Estimates, from a fitted model

ML-estimated formation enthalpy [eV/atom]:
Lu5Pb3 = -0.62
SeF4 = -1.7
Rb4Ti2GaF15 = -3.3
HfAl0.5Zn2.5 = -0.35
Na2Ti3Se7 = -1.3
Rb2Si2O5 = -2.9
VS1.013O0.03 = -1.2
NdRe2 = -0.06